Surrogate-model predictions for real and hypothetical materials.

When BeGeN<sub>2</sub> [P3m1, No. 156] is calculated with ML-r2SCAN, the universal anisotropy factor A<sub>U</sub> is 0.30.
We ran ML-r2SCAN on Mg<sub>7</sub>ScSn<sub>4</sub>Os [Fm-3m, No. 225] and found that its universal anisotropy factor A<sub>U</sub> is 0.60.
We ran ML-r2SCAN on MnCoPtAl [F-43m] and found that its universal anisotropy factor A<sub>U</sub> is 1.01.
We ran ML-r2SCAN on rhombohedral RaSnF6 [R-3m, rhombohedral] and found that its universal anisotropy factor A<sub>U</sub> is 1.18.
We ran ML-r2SCAN on V<sub>3</sub>Ni<sub>2</sub>Rh<sub>3</sub> [Immm, No. 71] and found that its universal anisotropy factor A<sub>U</sub> is 1.02.
When CaMgCuIr<sub>2</sub> [Cm, No. 8] is calculated with ML-r2SCAN, the universal anisotropy factor A<sub>U</sub> is 0.78.
We ran ML-r2SCAN on BaDy<sub>2</sub>PtAu<sub>2</sub>Al<sub>3</sub> [Amm2, No. 38] and found that its universal anisotropy factor A<sub>U</sub> is 0.90.
We ran ML-r2SCAN+rVV10 on CaZrAs<sub>2</sub> [R-3m, No. 166] and found that its universal anisotropy factor A<sub>U</sub> is 0.71.